Surrogate-model predictions for possibly hypothetical materials (not calculations):

Task: estimate the ML-r2SCAN meta-GGA result for monoclinic CsHf4O7N [C2/c].
Answer: stiffness coefficient c13 41 GPa

Task: estimate the ML-r2SCAN meta-GGA result for orthorhombic YAu4 [Imma].
Answer: stiffness coefficient c13 103 GPa

Task: estimate the ML-r2SCAN meta-GGA result for V2CuSb3 [P-4m2].
Answer: stiffness coefficient c13 57 GPa

Task: estimate the ML-r2SCAN meta-GGA result for orthorhombic YAl4 [Imma].
Answer: stiffness coefficient c13 49 GPa

Q: What does ML-r2SCAN meta-GGA give for monoclinic Ca5Ni2 [C2/c]?
A: The stiffness coefficient c13 is 20 GPa.

Task: estimate the ML-r2SCAN meta-GGA result for hexagonal Sc3NiAl3Sn2 [P-62m].
Answer: stiffness coefficient c13 60 GPa

Task: estimate the ML-r2SCAN meta-GGA result for tetragonal CuGaBi2 [I-42d].
Answer: stiffness coefficient c13 41 GPa

Q: What does ML-r2SCAN meta-GGA give for trigonal La6V6O17 [P312]?
A: The stiffness coefficient c13 is 111 GPa.